# Values estimated by a neural network

Q: What does ML-DFT-r2SCAN give for the PdGe–Ge (100) interface?
A: The interface energy E_int is 0.94 J m⁻².

Q: What does ML-r²SCAN+rVV10 give for P4/nmm PrOBr(001) on P63mc InN(11-20) (remark: this method failed a lab check)?
A: The interfacial work of separation is 0.44 J m⁻².

Task: estimate the ML-DFT-r2SCAN result for Al4V6Pd8Pt9 (P-6m2, #187).
Answer: bulk modulus B 201 GPa

Q: What does ML-r²SCAN+rVV10 give for ZrSiSe/1L BiOI?
A: The work of separation without relaxation is 0.24 J m⁻².

Task: estimate the ML-DFT-r2SCAN result for the (111) surface of Lu2S3 (lutetium(III) sulfide) (Ia-3, #206).
Answer: ionization potential 5.99 eV

Q: What does ML-r²SCAN+rVV10 give for the V (110)/molybdenum disilicide-type WSi2 (101) interface (remark: this method failed a lab check)?
A: The interfacial work of separation is 4.71 J m⁻².

Task: estimate the ML-r²SCAN+rVV10 result for RuO2 (110)/1L α-In2Se3 (octahedral In down).
Answer: work of separation without relaxation 0.48 J m⁻²

Q: What does ML-DFT-r2SCAN give for V_O (q = 0) in BAlO3 (Pnma, #62) (O-rich)?
A: The formation energy is 6.90 eV.

Task: estimate the ML-DFT-r2SCAN result for C8H12FeKN8 (C2/c, #15) (at 300 K).
Answer: lattice thermal conductivity κ_pure of isotopically pure material 0.97 W/(m·K)

Q: What does ML-r²SCAN+rVV10 give for Ca2V2O7 (P-1)?
A: The predicted electronic band gap is 3.29 eV.

Q: What does ML-r²SCAN+rVV10 give for KTl3U2S6 (C2/m, #12)?
A: The average electron effective mass is 6.6 m0.

Q: What does ML-DFT-r2SCAN give for amorphous Ga72Ge28 oxide (remark: a learned potential made the glass)?
A: The total dielectric constant (electronic + ionic) is 10.4.